Q: What does ML-r2SCAN give for Ca4CoSi5AgN10 [Pmmm] (at 300 K)?
A: The isotopically pure lattice thermal conductivity is 4.7 W/(m K).

Task: estimate the ML-r2SCAN result for BaB2GeS6 [I212121] (at 300 K).
Answer: isotopically pure lattice thermal conductivity 2.01 W/(m K)

Q: What does ML-r2SCAN+rVV10 give for GaGePS [P3m1] (at 300 K)?
A: The isotopically pure lattice thermal conductivity is 34 W/(m K).

Q: What does ML-r2SCAN give for NdSF [P4/nmm] (at 300 K)?
A: The isotopically pure lattice thermal conductivity is 5.5 W/(m K).

Q: What does ML-r2SCAN+rVV10 give for Cs2CaGeTe4 [C2/c] (temperature: 300)?
A: The average LTC at 300 K excluding isotope scattering, from r2SCAN Boltzmann transport calculations is 0.290 W/(m K).

Q: What does ML-r2SCAN+U give for BaFeBO6 [P312] (at 300 K)?
A: The isotopically pure lattice thermal conductivity is 3.9 W/(m K).

Q: What does ML-r2SCAN give for KLuZnS3 [Cmcm] (at 300 K)?
A: The isotopically pure lattice thermal conductivity is 2.14 W/(m K).

Task: estimate the ML-r2SCAN+U result for Ra4Sr2Cu3Te3O18 [Cmc21] (at 300 K).
Answer: isotopically pure lattice thermal conductivity 1.53 W/(m K)

Q: What does ML-r2SCAN+rVV10 give for the potassium sodium copper phosphide KNa3Cu2P2 [Pm]?
A: The average LTC at 300 K excluding isotope scattering, from r2SCAN Boltzmann transport calculations is 1.76 W/(m K).

Q: What does ML-r2SCAN give for the indium chromium sulfide InCrS3 [Pnma] (at 300 K)?
A: The isotopically pure lattice thermal conductivity is 8.8 W/(m K).

Task: estimate the ML-r2SCAN result for K3Be9AlZn3Se15 [P3m1] (at 300 K).
Answer: isotopically pure lattice thermal conductivity 5.5 W/(m K)

Q: What does ML-r2SCAN give for Na3Ca6P3S8O4 [I-42m] (at 300 K)?
A: The isotopically pure lattice thermal conductivity is 0.94 W/(m K).

Q: What does ML-r2SCAN+U give for the sodium iron fluoride Na2FeF5 [C2/c] (at 300 K)?
A: The isotopically pure lattice thermal conductivity is 1.36 W/(m K).

Q: What does ML-r2SCAN give for the thallium lead neptunium sulfide Tl3Pb2NpS6 [C2/m]?
A: The average LTC at 300 K excluding isotope scattering, from r2SCAN Boltzmann transport calculations is 0.74 W/(m K).

Task: estimate the ML-r2SCAN result for La2Hf3Zr3S2O13 [Pmm2] (at 300 K).
Answer: isotopically pure lattice thermal conductivity 4.6 W/(m K)

Task: estimate the ML-r2SCAN result for SrBeSi2S6 [I4/mcm].
Answer: average LTC at 300 K excluding isotope scattering, from r2SCAN Boltzmann transport calculations 2.16 W/(m K)

Q: What does ML-r2SCAN+rVV10 give for Ag2ZnSiTe4 [Pc]?
A: The average LTC at 300 K excluding isotope scattering, from r2SCAN Boltzmann transport calculations is 0.83 W/(m K).

Task: estimate the ML-r2SCAN+rVV10 result for In4Sn2Sb4Te7Se7 [R3] (at 300 K).
Answer: isotopically pure lattice thermal conductivity 0.73 W/(m K)

Task: estimate the ML-r2SCAN+U result for the francium manganese gallium fluoride FrMnGaF6 [Imma] (at 300 K).
Answer: isotopically pure lattice thermal conductivity 1.19 W/(m K)

Q: What does ML-r2SCAN give for the aluminum titanium tantalum oxide AlTiTaO6 [P1] (at 300 K)?
A: The isotopically pure lattice thermal conductivity is 7.1 W/(m K).

Task: estimate the ML-r2SCAN result for ZnCdB20O32 [P-6m2].
Answer: average LTC at 300 K excluding isotope scattering, from r2SCAN Boltzmann transport calculations 4.3 W/(m K)

Q: What does ML-r2SCAN give for Sr2ZnTeO6 [P21/c]?
A: The average LTC at 300 K excluding isotope scattering, from r2SCAN Boltzmann transport calculations is 2.37 W/(m K).

Q: What does ML-r2SCAN give for Cs4Nd3ZrTa3O16 [P-1] (at 300 K)?
A: The isotopically pure lattice thermal conductivity is 2.18 W/(m K).

Q: What does ML-r2SCAN+U give for Mg3MnO2(BO3)2 [C2/m] (at 300 K)?
A: The isotopically pure lattice thermal conductivity is 23.0 W/(m K).

Task: estimate the ML-r2SCAN result for LaHO [R-3m] (temperature: 300).
Answer: average LTC at 300 K excluding isotope scattering, from r2SCAN Boltzmann transport calculations 14.3 W/(m K)

Task: estimate the ML-r2SCAN result for Ca2Te3O8 [C2/c].
Answer: average LTC at 300 K excluding isotope scattering, from r2SCAN Boltzmann transport calculations 1.63 W/(m K)

Task: estimate the ML-r2SCAN result for Ag2ScGaS4 [I-4] (at 300 K).
Answer: isotopically pure lattice thermal conductivity 0.64 W/(m K)

Task: estimate the ML-r2SCAN+U result for ScTcNiIrF12 [Cm] (at 300 K).
Answer: isotopically pure lattice thermal conductivity 2.84 W/(m K)

Q: What does ML-r2SCAN give for cadmium gallium sulfide (CdGa2S4) [Fd-3m]?
A: The average LTC at 300 K excluding isotope scattering, from r2SCAN Boltzmann transport calculations is 3.7 W/(m K).

Task: estimate the ML-r2SCAN+U result for perovskite gadolinium orthochromite (at 300 K).
Answer: isotopically pure lattice thermal conductivity 9.3 W/(m K)

Task: estimate the ML-r2SCAN+rVV10 result for In5Bi2As3Se2S3 [P-1] (temperature: 300).
Answer: average LTC at 300 K excluding isotope scattering, from r2SCAN Boltzmann transport calculations 1.42 W/(m K)

Task: estimate the ML-r2SCAN result for RbPdIO6 [P-1] (at 300 K).
Answer: isotopically pure lattice thermal conductivity 5.1 W/(m K)